Approximate values from a learned model for possibly hypothetical materials (not first-principles results)

- ReRb2O3Cl3 in Pnma, No. 62, (001) facet, from the bulk band edges: ML-r²SCAN+rVV10 ionization potential 6.65 eV
- C5H3BrCuNS in P2_1/c, No. 14, (100) facet, from the bulk band edges: ML-r²SCAN+rVV10 ionization potential 4.21 eV
- KO3 in P21/c, (21-1) surface, from the bulk band edges: ML-HSE06 ionization potential 6.36 eV
- FeMn3O4 in C2/m, No. 12, (10-1) facet, from the bulk band edges: ML-r²SCAN+U ionization potential 3.93 eV
- B2Cl4 in Pbca, (210) surface, from the bulk band edges: ML-HSE06 ionization potential 7.63 eV
- HgCdTe2 in P-4m2, (112) surface, from the bulk band edges: ML-HSE06 ionization potential 5.48 eV
- Sr(H2AsO2)2 in C2/c, (112) surface, from the bulk band edges: ML-r²SCAN+rVV10 ionization potential 6.53 eV
- (C6H8N4)I2 in C2/m, (31-1) surface, from the bulk band edges: ML-r2SCAN ionization potential 6.01 eV